Throughout this document, values are a machine-learned model's estimates of what the named functional would produce, not calculations or measurements. Some random noise has been added.

The entry for the Ta(110)/AlF3(10-10) (rhombohedral trifluoride structure) stack with B at 0.81 monolayer coverage between the layers (remark: this method failed a lab check: a work of adhesion's change between two substrates) records the ML-predicted r2SCAN+rVV10 relaxed work of adhesion as about 0.47 J/m².
In this work, the work of separation after relaxation for Au(111) on HfO2(-111) (baddeleyite structure) with 2.3 S atoms per square nanometre where the two meet (remark: this method failed a lab check: a work of adhesion's change between two substrates) at the ML-predicted r2SCAN+rVV10 level is 0.53 J/m2.
[ML-predicted r2SCAN] The work of adhesion (energy per area to part the interface into relaxed surfaces, leaving the impurity where the energy is lower) for Ir(111) bonded to A-type sesquioxide-type La2O3(0001) with 7.5 F atoms per square nanometre in between (remark: not checked against measurements) is about 1.7 J/m2.
The ML-predicted r2SCAN+rVV10 data give the relaxed separation work for a film of Ir(001) on IrO2(101) (rutile structure) with 11.6 atoms of C per square nanometre at the interface (remark: this method has passed no lab check, and failed one on pairs that react) as 2.96 J/m2.
With exchange and correlation described by ML-predicted r2SCAN, the work of adhesion (energy per area to part the interface into relaxed surfaces, leaving the impurity where the energy is lower) for W(110) bonded to TiC(110) (rock salt structure) with an amount of F equivalent to 0.50 ML in between (remark: not checked against measurements) is about 1.0 J/m2.
ML-predicted r2SCAN predicts the interfacial work of separation (both surfaces relaxed, impurity retained by the one that binds it more strongly) for the Ag(001)/HfGeO4(001) (scheelite structure) junction incorporating F at 9.4 atoms per nm² (remark: not checked against measurements) to be 0.8 J/m2.
Using ML-predicted r2SCAN+rVV10, we find that the relaxed separation work for the Ag(111)/B-ended TiB2(0001) (aluminium diboride structure) interface with Ti at 10.8 atoms per nm² (remark: this method has passed no lab check, and failed one on pairs that react) is 3.8 J/m2.
The ML-predicted r2SCAN+rVV10 result for the relaxed separation work of the Fe(110)/MgSiN2(100) (β-NaFeO2 structure) interface after the addition of a sheet density of 6.2e14 N atoms per cm² (remark: this method failed its lab check) is 1.6 J/m².
This section concerns Sc-ended ScB2(0001) (aluminium diboride structure) covered first with 0.21 ML of Cr and then with Cu(111) (remark: not checked against measurements), whose separation energy per unit area (after relaxation, impurity kept on the side that minimizes the energy) in ML-predicted r2SCAN is about 2.97 J/m2.
According to ML-predicted r2SCAN+rVV10, the relaxed separation work (lower of the values for leaving the impurity on the film or on the substrate) for Sn(100) deposited over C at 10.5 atoms per nm² on B-ended ScB2(11-21) (aluminium diboride structure) (remark: this method has passed no lab check, and failed one on pairs that react) equals 0.39 J/m².
Note that the ML-predicted r2SCAN work of separation after relaxation for B-ended AlB2(0001) (aluminium diboride structure) covered first with a sheet density of 3.7e14 O atoms per cm² and then with Cd(0001) (remark: not checked against measurements) is about 0.62 J/m².
At the ML-predicted r2SCAN level, the work of separation after relaxation for Ni(111) on rock salt-type TaN(001) with S at a coverage of 0.39 ML where the two meet (remark: not checked against measurements) is 1.52 J/m².
If you need the relaxed separation work (lower of the values for leaving the impurity on the film or on the substrate) for a layer of Ta(110) on a substrate of Ni2Si(100) (Co2Si structure) with 2.6 H atoms per square nanometre sandwiched between them (remark: this method has passed no lab check, and failed one on pairs that react), ML-predicted r2SCAN+rVV10 gives about 4.2 J/m2.
Evaluating the relaxed film-substrate work of separation for the Ag(001)/delafossite-type PdCoO2(01-12) interface after the addition of B at 0.80 monolayer coverage (remark: this method has passed no lab check, and failed one on pairs that react) with ML-predicted r2SCAN+rVV10 gives 0.6 J/m2.
For the work of adhesion (energy per area to part the interface into relaxed surfaces, leaving the impurity where the energy is lower) for the Pt(001)/Hf-ended orthorhombic perovskite-type SrHfO3(010) interface with C at a coverage of 3/4 ML (remark: not checked against measurements), the ML-predicted r2SCAN value is 1.34 J/m².
The ML-predicted r2SCAN+rVV10 prediction for the work of separation after relaxation of K(110) bonded to B-ended Ta2B(001) (CuAl2 structure) with 12.7 N atoms per square nanometre in between (remark: this method has passed no lab check, and failed one on pairs that react) is about 1.6 J/m2.
